Machine-learning estimates, not calculations

Task: estimate the ML-r²SCAN+rVV10 result for ZrH2 (112) [I4/mmm] on a Mo3Si (110) [Pm-3n] substrate.
Answer: W_sep 3.2 J m⁻²